Estimated by a model fitted to DFT

zinc-blende InP [F-43m], germanium atom occupying an indium site beside fluorine at a phosphorus site | estimated HSE06 | binding energy (Fermi level at the conduction band's bottom) 0.89 eV